Estimates, from a fitted model

Columns: ML-estimated refractive index; ML-estimated modulus of compression [GPa]; ML-estimated average volume per atom [Å³]
RbAsH₂O₄ 1.54 25.4 14.18
Cs2BeF4 1.43 22.4 19.83
Sr5S4Se 2.14 53 27.8
Gd₅In₃O₁₂ 1.99 146 14.77
LiAg(CN)₂ 1.66 20.7 16.72
PrOF 1.86 122 15.18
Na₂Ca₂(SeO₄)₃ 1.62 49.3 13.83
Sr₃NiGe₂O₈ 1.80 102 13.86